A fitted model's guesses for possibly hypothetical materials (not simulated directly):

When the Cs₃Th₃TaCu₃Se₁₁ (111) surface (Cm, no. 8) is calculated with ML-r²SCAN+rVV10, the surface energy σ is 0.44 J/m2.
We ran ML-HSE06 on H_{Se} in hafnium diselenide (HfSe₂) (P3̄m1, no. 164) (remark: further charges may be stable) and found that its donor level (+/0) above Ev is 1.07 eV.